Estimated by a model fitted to DFT

a Cu15Si4(100) [I-43d]/PbS(100) [Fm-3m] stack was studied in estimated r2SCAN+rVV10 (remark: this method failed a lab check: work of separation), where its work of separation W_sep equals 1.3 J/m2.
a CoPt(001) [P4/mmm]/ZrB12(100) [Fm-3m] stack was studied in estimated r2SCAN+rVV10, where its work of separation W_sep equals 5.1 J/m2.